According to an ML model of a dielectric-dependent hybrid + spin-orbit coupling, the junction between BaHf0.25Sn0.75O3 and SrZr0.5Hf0.5O3 (substrate: PrScO3(001)) (remark: this method failed a lab check) has a hole barrier from BaHf0.25Sn0.75O3 into SrZr0.5Hf0.5O3 of -0.09 eV.
According to an ML model of a dielectric-dependent hybrid + spin-orbit coupling, the junction between K0.5Ag0.5TaO3 and Ca0.5Pb0.5SnO3 (substrate: SrTiO3(001)) (remark: this method failed a lab check) has a hole barrier from K0.5Ag0.5TaO3 into Ca0.5Pb0.5SnO3 of -0.64 eV.
According to an ML model of a dielectric-dependent hybrid + spin-orbit coupling, KTaO3/LaAl0.5Y0.5O3 on KTaO3(001) (remark: this method failed a lab check) has a hole barrier from KTaO3 into LaAl0.5Y0.5O3 of -0.02 eV.
According to an ML model of a dielectric-dependent hybrid + spin-orbit coupling, the junction between La0.5Y0.5InO3 and LaAl0.5Y0.5O3 (substrate: PbZr0.5Ti0.5O3(001)) (remark: this method failed a lab check) has a hole barrier from La0.5Y0.5InO3 into LaAl0.5Y0.5O3 of 0.17 eV.
According to an ML model of a dielectric-dependent hybrid + spin-orbit coupling, β-Al1.5Ga0.5O3/β-Al1.25Ga0.75O3 on β-Al1.5In0.25Ga0.25O3(001) (remark: this method failed a lab check) has a hole barrier from β-Al1.5Ga0.5O3 into β-Al1.25Ga0.75O3 of -0.09 eV.
According to an ML model of a dielectric-dependent hybrid + spin-orbit coupling, the junction between β-Al0.75In0.5Ga0.75O3 and β-Ga2O3 (substrate: β-AlGaO3(−201)) (remark: this method failed a lab check) has a hole barrier from β-Al0.75In0.5Ga0.75O3 into β-Ga2O3 of 0.36 eV.
According to an ML model of a dielectric-dependent hybrid + spin-orbit coupling, LaGa0.25Sc0.75O3/PbTiO3 on KTaO3(001) (remark: this method failed a lab check) has a hole barrier from LaGa0.25Sc0.75O3 into PbTiO3 of -1.12 eV.
At the ML model of a dielectric-dependent hybrid + spin-orbit coupling level, the junction between KTa0.5Sb0.5O3 and potassium niobate (substrate: KTa0.5Sb0.5O3(001)) (remark: this method failed a lab check) shows a hole barrier from KTa0.5Sb0.5O3 into KNbO3 of -0.48 eV.
At the ML model of a dielectric-dependent hybrid + spin-orbit coupling level, the junction between SrSn0.75Ge0.25O3 and potassium tantalate (substrate: LaAl0.5Ga0.5O3(001)) (remark: this method failed a lab check) shows a hole barrier from SrSn0.75Ge0.25O3 into KTaO3 of -0.15 eV.
At the ML model of a dielectric-dependent hybrid + spin-orbit coupling level, the junction between β-(Al0.375Ga0.625)2O3 and β-(In0.125Ga0.875)2O3 (substrate: β-Al1.5In0.5O3(001)) (remark: this method failed a lab check) shows a hole barrier from β-Al0.75Ga1.25O3 into β-In0.25Ga1.75O3 of -0.05 eV.
According to an ML model of a dielectric-dependent hybrid + spin-orbit coupling, the junction between BaTi0.5Ge0.5O3 and SrTi0.75Ge0.25O3 (substrate: PrErO3(001)) (remark: this method failed a lab check) has a hole barrier from BaTi0.5Ge0.5O3 into SrTi0.75Ge0.25O3 of -0.09 eV.
According to an ML model of a dielectric-dependent hybrid + spin-orbit coupling, the junction between LaAl0.5Sc0.5O3 and Y0.5Bi0.5ScO3 (substrate: SrTiO3(001)) (remark: this method failed a lab check) has a hole barrier from LaAl0.5Sc0.5O3 into Y0.5Bi0.5ScO3 of -1.12 eV.
At the ML model of a dielectric-dependent hybrid + spin-orbit coupling level, β-Al0.75Ga1.25O3/β-Al1.5In0.25Ga0.25O3 on β-Al0.25Ga1.75O3(−201) (remark: this method failed a lab check) shows a hole barrier from β-Al0.75Ga1.25O3 into β-Al1.5In0.25Ga0.25O3 of 0.05 eV.
At the ML model of a dielectric-dependent hybrid + spin-orbit coupling level, the junction between Sr0.5Pb0.5HfO3 and PbTi0.5Ge0.5O3 (substrate: BaSnO3(001)) (remark: this method failed a lab check) shows a hole barrier from Sr0.5Pb0.5HfO3 into PbTi0.5Ge0.5O3 of -0.12 eV.
According to an ML model of a dielectric-dependent hybrid + spin-orbit coupling, the junction between silver niobate and NaTa0.75Nb0.25O3 (substrate: SrTiO3(001)) (remark: this method failed a lab check) has a hole barrier from AgNbO3 into NaTa0.75Nb0.25O3 of 1.12 eV.
According to an ML model of a dielectric-dependent hybrid + spin-orbit coupling, the junction between Ba0.5Sr0.5TiO3 and SrZr0.25Ti0.75O3 (substrate: Ba0.5Pb0.5TiO3(001)) (remark: this method failed a lab check) has a hole barrier from Ba0.5Sr0.5TiO3 into SrZr0.25Ti0.75O3 of 0.32 eV.